Values estimated by a neural network for real and hypothetical materials

According to ML-DFT-r2SCAN, C10H10O2S2 [P21] has an orientation-averaged linear expansion coefficient α(300 K) of 23 ppm/K. According to ML-r2SCAN, quasi-harmonic to first order, Co4SiSnSb24Ru4 [Im-3] has a mean linear thermal expansion coefficient at room temperature from r2SCAN of 9 ppm/K.